ML estimates (not simulated directly).

With ML-r2SCAN+U, we obtain for Mn₂₂VMo₃O₅₁ (space group Pm, no. 6) a bulk modulus of 127 GPa.
With ML-r2SCAN meta-GGA, we obtain for K₇Zn (space group P4/nmm, no. 129) a bulk modulus of 8 GPa.
With ML-r2SCAN meta-GGA, we obtain for AgAu₅Al₄ (space group Immm, no. 71) a bulk modulus of 121 GPa.
With ML-r2SCAN+rVV10, we obtain for Y₂MgSc₈CuSe₁₆ (space group R3m, no. 160) a bulk modulus of 60 GPa.
Calculations on Ho₃Ga₃Ni₂Ge₃ (space group P6₃/mcm, no. 193) with ML-r2SCAN meta-GGA yield a bulk modulus of 103 GPa.
With ML-r2SCAN+U, we obtain for La₂Ti₈Ru₃Pt₃O₂₄ (space group P3m1, no. 156) a bulk modulus of 203 GPa.
With ML-r2SCAN meta-GGA, we obtain for KYSiS₄ (space group P2₁, no. 4) a bulk modulus of 26 GPa.
With ML-r2SCAN meta-GGA, we obtain for Ta₂Ga₄C₅ (space group R3̄m, no. 166) a bulk modulus of 202 GPa.